Rough figures, taken from calculations and perturbed at random.

The approximate r2SCAN+rVV10 with HSE06 band edges result for the hole barrier of monolayer SnO on AuIn2(111) (remark: this method failed a lab check: a barrier's change between two contacts, against spectra) is 2.35 eV.
Question: For C_{B}–V_{B} in c-BN, what is the lowest energy found relative to the nearest pair (charge -2, 3.61 Å apart) in approximate r2SCAN? Answer: 0.7 eV.
In the approximate r2SCAN+rVV10 description of a tetragonal Cu₂HgGeS₄(001)/trigonal BaMg₂As₂(0001) junction, the work of separation is 1.1 J/m².
The approximate r2SCAN+rVV10 data give the work of separation for Fd-3m Ge(111) on P-3m1 SrMg2Sb2(0001) as about 1.1 J/m².
Within approximate HSE06, the binding energy (positive if they attract) (between neutral defects) for Mg_{Zr}–Mg_{Zr} in baddeleyite (ZrO₂) (remark: the host may rearrange around Mg_Zr–Mg_Zr(0)) comes to about 1.1 eV.
For P-43m Cu3VS4(110) on Pnma GeSe(001), we find the approximate r2SCAN+rVV10 with HSE06 band edges conduction offset (film less substrate) to be 0.7 eV.
Within the approximate HSE06 approximation, the binding energy (positive if they attract) (between neutral defects) for Ca_{Hf}–W_{Hf} in monoclinic HfO₂ (#14) (remark: the host may rearrange around Ca_Hf(0)) takes the value about 5.2 eV.
Q: What is the approximate r2SCAN+rVV10 with HSE06 band edges conduction offset (film less substrate) for the rhombohedral CuGaO₂(011̄2)/orthorhombic RuP₂(101) heterointerface? A: 0.45 eV.
At the approximate r2SCAN level, the lowest energy found relative to the nearest pair (charge -3, 4.16 Å apart) for C on O's site next to Y on Hf's site in HfO2 (Pca21) is about -0.2 eV.
Method: approximate r2SCAN+rVV10 with HSE06 band edges; property: conduction offset (film less substrate); structure: the orthorhombic P(010)/rhombohedral MgTiO₃(0001) heterointerface; value: about -2.81 eV.
